Formula & Theory & ΔEv (film relative to the substrate) [eV] \\
\hline
R3m GeTe(11-20) on F-43m CdSe(110), fit 3 & ML-r²SCAN+rVV10 with HSE06 band edges & 1.36 \\
I4/mmm CsAuCl3(112) on F-43m TiCoSb(100) & ML-r²SCAN+rVV10 with HSE06 band edges & -0.28 \\